Surrogate-model predictions

Crystal  Functional  Remark  Work of separation (WoS) [J/m^2]
β′-NbRu(110) on top of hexagonal BeO(11-20)  ML-r2SCAN+rVV10  this method failed a lab check: work of separation  1.4